Estimated by a model fitted to DFT

ML-predicted HSE06 run on β-Si3N4 (P63/m), nearest-neighbor pair of a Be atom occupying a Si site and substitutional Be on the Si sublattice finished: Fermi-level-dependent binding energy at the valence band's top = 1.28 eV